an ML model of a dielectric-dependent hybrid + spin-orbit coupling gives a CaZr0.75Sn0.25O3/BaTiO3 heterostructure grown on PbTiO3(001) (remark: this method failed a lab check) a hole barrier from the first layer into the second of -0.9 eV.
an ML model of a dielectric-dependent hybrid + spin-orbit coupling gives a NaNbO3/K0.5Ag0.5Ta0.5Sb0.5O3 heterostructure grown on BiScO3(001) (remark: this method failed a lab check) a hole barrier from the first layer into the second of 0.3 eV.
an ML model of a dielectric-dependent hybrid + spin-orbit coupling predicts that β-Al0.75In0.25GaO3/β-Al1.5Ga0.5O3 on β-Al1.5Ga0.5O3(001) (remark: this method failed a lab check) has a hole barrier from the first layer into the second of 0.3 eV.
an ML model of a dielectric-dependent hybrid + spin-orbit coupling predicts that β-Al0.5In0.5GaO3/β-Al0.25Ga1.75O3 on β-Ga2O3(−201) (remark: this method failed a lab check) has a hole barrier from the first layer into the second of 0.4 eV.
an ML model of a dielectric-dependent hybrid + spin-orbit coupling predicts that a La0.5Y0.5ScO3/Ca0.5Pb0.5Sn0.5Ti0.5O3 heterostructure grown on CaZr0.75Ti0.25O3(001) (remark: this method failed a lab check) has a hole barrier from the first layer into the second of -1.1 eV.
an ML model of a dielectric-dependent hybrid + spin-orbit coupling predicts that a K0.5Ag0.5TaO3/LaGaO3 heterostructure grown on BaSn0.25Ti0.75O3(001) (remark: this method failed a lab check) has a hole barrier from the first layer into the second of 0.2 eV.
an ML model of a dielectric-dependent hybrid + spin-orbit coupling predicts that a Sr0.5Pb0.5SnO3/PbTiO3 heterostructure grown on SrTiO3(001) (remark: this method failed a lab check) has a hole barrier from the first layer into the second of -0.5 eV.
an ML model of a dielectric-dependent hybrid + spin-orbit coupling predicts that a Ba0.5Pb0.5Hf0.75Sn0.25O3/SrTiO3 heterostructure grown on Sr0.5Ca0.5HfO3(001) (remark: this method failed a lab check) has a hole barrier from the first layer into the second of 0.0 eV.
an ML model of a dielectric-dependent hybrid + spin-orbit coupling predicts that CaZrO3/Sr0.5Pb0.5Hf0.75Ge0.25O3 on BaTiO3(001) (remark: this method failed a lab check) has a hole barrier from the first layer into the second of -1.2 eV.
an ML model of a dielectric-dependent hybrid + spin-orbit coupling gives a β-Al1.5Ga0.5O3/β-AlGaO3 heterostructure grown on β-Al0.25Ga1.75O3(−201) (remark: this method failed a lab check) a hole barrier from the first layer into the second of -0.2 eV.
an ML model of a dielectric-dependent hybrid + spin-orbit coupling predicts that a β-Al0.5In0.25Ga1.25O3/β-AlIn0.5Ga0.5O3 heterostructure grown on β-Ga2O3(001) (remark: this method failed a lab check) has a hole barrier from the first layer into the second of 0.0 eV.
an ML model of a dielectric-dependent hybrid + spin-orbit coupling predicts that Sr0.5Pb0.5SnO3/KTa0.25Nb0.75O3 on SrZrO3(001) (remark: this method failed a lab check) has a hole barrier from the first layer into the second of 0.2 eV.
an ML model of a dielectric-dependent hybrid + spin-orbit coupling predicts that β-Al1.25Ga0.75O3/β-Al1.25In0.25Ga0.5O3 on β-Al0.75In0.5Ga0.75O3(001) (remark: this method failed a lab check) has a hole barrier from the first layer into the second of 0.0 eV.
an ML model of a dielectric-dependent hybrid + spin-orbit coupling predicts that a β-AlIn0.5Ga0.5O3/β-Al0.5In0.5GaO3 heterostructure grown on β-In0.25Ga1.75O3(010) (remark: this method failed a lab check) has a hole barrier from the first layer into the second of -0.2 eV.
an ML model of a dielectric-dependent hybrid + spin-orbit coupling gives AgTaO3/SrZr0.5Sn0.5O3 on SrTiO3(001) (remark: this method failed a lab check) a hole barrier from the first layer into the second of 1.3 eV.
an ML model of a dielectric-dependent hybrid + spin-orbit coupling predicts that a β-Al0.5In0.5GaO3/β-AlIn0.5Ga0.5O3 heterostructure grown on β-Al0.5Ga1.5O3(010) (remark: this method failed a lab check) has a hole barrier from the first layer into the second of 0.3 eV.
an ML model of a dielectric-dependent hybrid + spin-orbit coupling predicts that β-Al1.5In0.5O3/β-Al0.5Ga1.5O3 on β-Al0.5Ga1.5O3(001) (remark: this method failed a lab check) has a hole barrier from the first layer into the second of -0.2 eV.
an ML model of a dielectric-dependent hybrid + spin-orbit coupling predicts that YAl0.5In0.5O3/LaScO3 on LaAl0.75In0.25O3(001) (remark: this method failed a lab check) has a hole barrier from the first layer into the second of -0.3 eV.
an ML model of a dielectric-dependent hybrid + spin-orbit coupling gives a β-In0.5Ga1.5O3/β-AlIn0.5Ga0.5O3 heterostructure grown on β-Al0.5Ga1.5O3(010) (remark: this method failed a lab check) a hole barrier from the first layer into the second of 0.1 eV.
an ML model of a dielectric-dependent hybrid + spin-orbit coupling predicts that a K0.5Na0.5SbO3/SrSnO3 heterostructure grown on Sr0.5Ca0.5ZrO3(001) (remark: this method failed a lab check) has a hole barrier from the first layer into the second of 0.3 eV.
an ML model of a dielectric-dependent hybrid + spin-orbit coupling gives a β-AlGaO3/β-Al0.5In0.25Ga1.25O3 heterostructure grown on β-In0.5Ga1.5O3(010) (remark: this method failed a lab check) a hole barrier from the first layer into the second of -0.1 eV.
an ML model of a dielectric-dependent hybrid + spin-orbit coupling predicts that a Ba0.5Pb0.5Hf0.75Ti0.25O3/BaHf0.75Ti0.25O3 heterostructure grown on LaScO3(001) (remark: this method failed a lab check) has a hole barrier from the first layer into the second of 0.8 eV.
an ML model of a dielectric-dependent hybrid + spin-orbit coupling predicts that a β-Al0.5Ga1.5O3/β-Al0.5In0.25Ga1.25O3 heterostructure grown on β-Al0.5Ga1.5O3(010) (remark: this method failed a lab check) has a hole barrier from the first layer into the second of -0.1 eV.
an ML model of a dielectric-dependent hybrid + spin-orbit coupling gives a β-Al1.5In0.25Ga0.25O3/β-Al1.25In0.25Ga0.5O3 heterostructure grown on β-Al0.75Ga1.25O3(010) (remark: this method failed a lab check) a hole barrier from the first layer into the second of -0.1 eV.
an ML model of a dielectric-dependent hybrid + spin-orbit coupling predicts that a β-Al0.5In0.5GaO3/β-AlIn0.5Ga0.5O3 heterostructure grown on β-Al1.5Ga0.5O3(−201) (remark: this method failed a lab check) has a hole barrier from the first layer into the second of 0.2 eV.
an ML model of a dielectric-dependent hybrid + spin-orbit coupling gives a BaSnO3/CaZrO3 heterostructure grown on BaSnO3(001) (remark: this method failed a lab check) a hole barrier from the first layer into the second of -0.1 eV.
an ML model of a dielectric-dependent hybrid + spin-orbit coupling predicts that PbZr0.75Sn0.25O3/SrZrO3 on BaSnO3(001) (remark: this method failed a lab check) has a hole barrier from the first layer into the second of 1.1 eV.
an ML model of a dielectric-dependent hybrid + spin-orbit coupling gives β-AlIn0.5Ga0.5O3/β-Al1.25In0.25Ga0.5O3 on β-Al0.5In0.5GaO3(010) (remark: this method failed a lab check) a hole barrier from the first layer into the second of 0.1 eV.
an ML model of a dielectric-dependent hybrid + spin-orbit coupling gives a CaZr0.75Hf0.25O3/Ba0.5Pb0.5ZrO3 heterostructure grown on KTaO3(001) (remark: this method failed a lab check) a hole barrier from the first layer into the second of -1.1 eV.
an ML model of a dielectric-dependent hybrid + spin-orbit coupling gives a SrZrO3/BaSn0.25Ge0.75O3 heterostructure grown on AgTaO3(001) (remark: this method failed a lab check) a hole barrier from the first layer into the second of -0.5 eV.
an ML model of a dielectric-dependent hybrid + spin-orbit coupling predicts that a CaHfO3/SrSnO3 heterostructure grown on SrTiO3(001) (remark: this method failed a lab check) has a hole barrier from the first layer into the second of 0.4 eV.
an ML model of a dielectric-dependent hybrid + spin-orbit coupling predicts that a β-AlGaO3/β-Al0.5In0.25Ga1.25O3 heterostructure grown on β-Al0.75Ga1.25O3(001) (remark: this method failed a lab check) has a hole barrier from the first layer into the second of -0.2 eV.